# Values estimated by a neural network for real and hypothetical materials (not simulated directly)

We ran ML-r2SCAN+rVV10 and r2SCAN on rubidium hexafluorohafnate (space group Fm-3m) and found that its IR intensity summed over all modes is 1587 km/mol.
When magnesium germanium nitride (space group I-42d) is calculated with ML-r²SCAN, the IR intensity summed over all modes is 3554 km/mol.
When RbK(OH)2 (space group I4/m) is calculated with ML-r²SCAN, the IR intensity summed over all modes is 2117 km/mol.
When TiVCoGe (space group P1) is calculated with ML-r²SCAN, the IR intensity summed over all modes is 4148 km/mol.
We ran ML-r2SCAN+U and HSE06 on BaBi2TaO6 (space group R3) and found that its IR intensity summed over all modes is 11592 km/mol.
We ran ML-r²SCAN on ZnPb2O5 (space group Cmcm) and found that its IR intensity summed over all modes is 5320 km/mol.
We ran ML-r2SCAN+rVV10 and r2SCAN on LaLuSi2Se6 (space group Cmcm) and found that its IR intensity summed over all modes is 2488 km/mol.
When nickel phosphate (space group P2_1/c) is calculated with ML-r2SCAN+U and HSE06, the IR intensity summed over all modes is 8286 km/mol.
When cubic perovskite thallium magnesium fluoride is calculated with ML-r2SCAN+U and HSE06, the IR intensity summed over all modes is 1451 km/mol.
We ran ML-r2SCAN+rVV10 and r2SCAN on ZnInAlS4 (space group Imma) and found that its IR intensity summed over all modes is 3190 km/mol.
When ZnH6CN3F3 (space group C2/c) is calculated with ML-r2SCAN+rVV10 and r2SCAN, the IR intensity summed over all modes is 5819 km/mol.
When BaAlO(BO3) (space group Pccn) is calculated with ML-r²SCAN, the IR intensity summed over all modes is 5016 km/mol.
When Cd3SeO6 (space group P4_2/m) is calculated with ML-r²SCAN, the IR intensity summed over all modes is 6265 km/mol.
We ran ML-r²SCAN on Sr5Y4IrWO16 (space group P2_1/c) and found that its IR intensity summed over all modes is 25194 km/mol.
We ran ML-r²SCAN on beryllium diphosphide (space group P2_1/c) and found that its IR intensity summed over all modes is 258 km/mol.
We ran ML-r2SCAN+U and HSE06 on Dy2MnTiO6 (space group P2_1/c) and found that its IR intensity summed over all modes is 10614 km/mol.
When yttrium niobate (space group P2/c) is calculated with ML-r²SCAN, the IR intensity summed over all modes is 6814 km/mol.
We ran ML-r2SCAN+U and HSE06 on Na4Co7(PO4)6 (space group Cm) and found that its IR intensity summed over all modes is 22071 km/mol.
We ran ML-r2SCAN+rVV10 and r2SCAN on MgP2 (space group P6_3/mmc) and found that its IR intensity summed over all modes is 798 km/mol.
We ran ML-r2SCAN+rVV10 and r2SCAN on Al3Ga28BP32 (space group P2/m) and found that its IR intensity summed over all modes is 7837 km/mol.
When C14H8Br2O2 (space group P2_12_12) is calculated with ML-r2SCAN and HSE06, the IR intensity summed over all modes is 2544 km/mol.
When CuSb3(PO4)6 (space group R3) is calculated with ML-r²SCAN, the IR intensity summed over all modes is 33850 km/mol.
We ran ML-r2SCAN+rVV10 and r2SCAN on Na8CeSb4 (space group P-3) and found that its IR intensity summed over all modes is 2208 km/mol.
When CsTiAgSO6 (space group R3) is calculated with ML-r²SCAN, the IR intensity summed over all modes is 9659 km/mol.
We ran ML-r2SCAN and HSE06 on CaCuP2O7 (space group P2_1/c) and found that its IR intensity summed over all modes is 7744 km/mol.
When Bi8TeSe3S8 (space group P-1) is calculated with ML-r²SCAN, the IR intensity summed over all modes is 15630 km/mol.
When K3La(BH4)6 (space group P21/c) is calculated with ML-r2SCAN and HSE06, the IR intensity summed over all modes is 13132 km/mol.
We ran ML-r2SCAN and HSE06 on KNp(CO4)2 (space group C2/c) and found that its IR intensity summed over all modes is 9541 km/mol.
When ScAl7O12 (space group R-3) is calculated with ML-r²SCAN, the IR intensity summed over all modes is 17013 km/mol.
When CdCr(AsO4)2 (space group C2/m) is calculated with ML-r2SCAN+U and HSE06, the IR intensity summed over all modes is 11285 km/mol.
We ran ML-r2SCAN+rVV10 and r2SCAN on YAgGeTe3Se (space group P-1) and found that its IR intensity summed over all modes is 1195 km/mol.
We ran ML-r²SCAN on SnB2O3F2 (space group P31m) and found that its IR intensity summed over all modes is 6931 km/mol.